LaIr2 (Fd-3m); ML-r²SCAN; phonon-limited resistivity at 300 K: 64 μΩ cm
Sc3Ga (Immm); ML-r²SCAN; phonon-limited resistivity at 300 K: 59 μΩ cm
Cr9C7S2 (P-6m2); ML-GGA-PBEsol; phonon-limited resistivity at 300 K: 15.2 μΩ cm
Fe2MnAl (I4mm); ML-GGA-PBEsol; phonon-limited resistivity at 300 K: 79 μΩ cm
TaPd2Pt3Rh2 (P4/mmm); ML-r²SCAN; phonon-limited resistivity at 300 K: 19.3 μΩ cm
NbTcGa (P4/nmm); ML-r²SCAN; phonon-limited resistivity at 300 K: 23.2 μΩ cm
Mg16Mn2Al2RuRh3 (R3m); ML-r²SCAN; phonon-limited resistivity at 300 K: 40.8 μΩ cm
YPtBe (Cmcm); ML-r²SCAN; phonon-limited resistivity at 300 K: 27.8 μΩ cm
GeOSb (F-43m); ML-r²SCAN; phonon-limited resistivity at 300 K: 36.7 μΩ cm
Ti3Ru2RhP3 (Amm2); ML-r²SCAN; phonon-limited resistivity at 300 K: 160 μΩ cm
Al4Ge3 (P1); ML-GGA-PBEsol; phonon-limited resistivity at 300 K: 47 μΩ cm
Hf9ZrTi2N12 (R-3m); ML-r²SCAN; phonon-limited resistivity at 300 K: 22.7 μΩ cm
ScPtIn (P-62m); ML-r²SCAN; phonon-limited resistivity at 300 K: 55 μΩ cm
ScAu2Ge (Fm-3m); ML-PBEsol with spin–orbit coupling; phonon-limited resistivity at 300 K: 33.8 μΩ cm
Ba9Ca6Br3Cl2O10 (P-3m1); ML-r²SCAN; phonon-limited resistivity at 300 K: 61 μΩ cm
ordered Cd0.25Zn0.75 (R32); ML-r²SCAN; phonon-limited resistivity at 300 K: 10.8 μΩ cm
Au4Be3 (R-3m); ML-r²SCAN; phonon-limited resistivity at 300 K: 10.1 μΩ cm
Ti3BeB5 (P-62m); ML-r²SCAN; phonon-limited resistivity at 300 K: 8.2 μΩ cm
LiPtTe (F-43m); ML-r²SCAN; phonon-limited resistivity at 300 K: 30.1 μΩ cm
ZnCuBi (F-43m); ML-PBEsol with spin–orbit coupling; phonon-limited resistivity at 300 K: 16.7 μΩ cm
Ba6SrCa5 (C2/m); ML-r²SCAN; phonon-limited resistivity at 300 K: 66 μΩ cm
CaLa2Sc (R-3m); ML-r²SCAN; phonon-limited resistivity at 300 K: 114 μΩ cm
trinickel phosphide (Pm-3m); ML-GGA-PBEsol; phonon-limited resistivity at 300 K: 26.6 μΩ cm
Ta3CN2 (P-62m); ML-r²SCAN; phonon-limited resistivity at 300 K: 19.5 μΩ cm